Predictions of a model fitted to DFT for known or invented materials.

compound & symmetry & case & functional & result \\
\hline
HfGa3/Ga2AsP (001) & - & - & ML-DFT-r2SCAN & interface energy 0.87 J/m² \\
Sr4MgO6 & R-3c & (01-12) surface & an ML model of the study of adsorption in HSE06+D4 (starting from r2SCAN's structures) & adsorption energy of H by HSE06+D4 -1.78 eV \\